Neural-network predictions for possibly hypothetical materials (not calculations)

With ML-r2SCAN+D4, we obtain for hexagonal NbMnS₄ (P6̄, no. 174) a Young's modulus E of 53 GPa. With ML-r2SCAN, we obtain for tetragonal B₂Cu₂In (P4₂/mnm, no. 136) a first (lowest) plasmon energy of 16 eV.